Estimates, from a fitted model

For each compound: ML-estimated bulk modulus K [GPa]; ML-estimated melting point [K]; ML-estimated modulus of rigidity [GPa]; ML-estimated Debye temperature θ_D [kelvin]; ML-estimated formation energy [eV/atom]
Co<sub>3</sub>NiCa: 110, 1325, 48.4, 340, -0.09
Hf<sub>2</sub>O: 188, 2747, 103, 370, -1.94
Ce<sub>6</sub>Ge<sub>4</sub>O<sub>17</sub>: 120, 2098, 51, 400, -3.10
Rb<sub>2</sub>Sb<sub>3</sub>: 14.8, 812, 7.8, 140, -0.40
DyP<sub>2</sub>: 86, 1773, 55, 360, -1.18
Be<sub>3</sub>Al<sub>1.98</sub>Cr<sub>0.02</sub>Si<sub>6</sub>O<sub>18</sub>: 177, 1916, 75, 810, -3.18
Ge2TeS: 38.7, 835, 15.3, 200, -0.24
La<sub>0.3</sub>Eu<sub>0.7</sub>Pd<sub>3</sub>: 124, 1708, 44.2, 240, -0.70